Rough figures, taken from calculations and perturbed at random

compound & system & functional & charge-conserving binding energy for Fe_Ga(+1) + In_Ga(0) → Fe_Ga–In_Ga(+1) [eV] \\
\hline
monoclinic Ga2O3 & In on the Ga sublattice as a nearest neighbour of the Fe_Ga substitutional defect & approximate HSE06 & -0.5 \\